Machine-learning estimates, not calculations

- Dy (10-10) on a Nb₃Sn (100) substrate: surrogate r2SCAN+rVV10 work of separation 2.9 J/m²
- Pd(111) on HfSi2(101) (C49 structure): surrogate r2SCAN+rVV10 (remark: this method has passed no lab check, and failed one on pairs that react) work of separation 4.18 J/m²
- Hf (0001) on a Ge₂As₂Te₅ (0001) substrate: surrogate r2SCAN+rVV10 (remark: this method failed a lab check: work of separation) work of separation 2.09 J/m²
- LiTa₃O₈ (010) on a ZnO₂H₂ (001) substrate: surrogate r2SCAN+rVV10 work of separation 1.59 J/m²
- Zr₉S₂ (001) on a hexagonal CdS (11-20) substrate: surrogate r2SCAN+rVV10 (remark: this method failed a lab check: work of separation) work of separation 2.77 J/m²
- Nb₃B₄ (001) on a Ba₂ZnAs₂ (010) substrate: surrogate r2SCAN+rVV10 (remark: this method failed a lab check: work of separation) work of separation 1.93 J/m²
- AlF₃ (11-20) on a Rb₂SnCl₆ (110) substrate: surrogate r2SCAN+rVV10 work of separation 0.55 J/m²
- InF₃ (01-12) on a Ba₂CaWO₆ (101) substrate: surrogate r2SCAN+rVV10 work of separation 0.79 J/m²
- Fe₃C (010) on a Ni₃P (101) substrate: surrogate r2SCAN+rVV10 work of separation 4.49 J/m²
- BaSrTi₂O₆ (100) [perovskite (110)] on a LaRhO₃ (001) substrate: surrogate r2SCAN+rVV10 work of separation 2.03 J/m²
- TaRu (110) on an Y₃Ge₅ (010) substrate: surrogate r2SCAN+rVV10 work of separation 3.03 J/m²
- Ni (100) on an YOF (0001) substrate: surrogate r2SCAN+rVV10 (remark: this method failed a lab check: work of separation) work of separation 0.61 J/m²
- ThSiO₄ (100) on a SnS₂ (0001) substrate: surrogate r2SCAN+rVV10 work of separation 0.4 J/m²
- Bi₂GeTe₄ (0001) on a PrAlO₃ (01-12) substrate: surrogate r2SCAN+rVV10 work of separation 0.58 J/m²
- Pm-3m ZrRu(111) on P-3m1 La2O3(0001): surrogate r2SCAN+rVV10 (remark: this method failed a lab check: work of separation) work of separation 2.02 J/m²
- W₂C (010) on a ZrRu (111) substrate: surrogate r2SCAN+rVV10 work of separation 4.95 J/m²
- YIr₂ (111) on a LuMg (100) substrate: surrogate r2SCAN+rVV10 work of separation 3.68 J/m²
- Ra (110) on an InGaAs₂ (100) [zincblende (110)] substrate: surrogate r2SCAN+rVV10 (remark: this method failed a lab check: work of separation) work of separation 1.16 J/m²
- F-43m NiMnSb(100) on Pn-3m SiC2N4(100): surrogate r2SCAN+rVV10 (remark: this method failed a lab check: work of separation) work of separation 1.21 J/m²
- Au (111) on a TiSe₂ (0001) substrate: surrogate r2SCAN+rVV10 work of separation 0.86 J/m²
- F-43m NiMnSb(110) on Cc Cu2GeS3(010): surrogate r2SCAN+rVV10 (remark: this method failed a lab check: work of separation) work of separation 1.42 J/m²
- Fm-3m Ni(110) on Pnma Co2Si(100): surrogate r2SCAN+rVV10 work of separation 5.15 J/m²
- TaO₂ (110) on a VB (010) substrate: surrogate r2SCAN+rVV10 work of separation 3.61 J/m²
- Nb₅Ge₃ (110) on a BaAg₅ (0001) substrate: surrogate r2SCAN+rVV10 work of separation 2.38 J/m²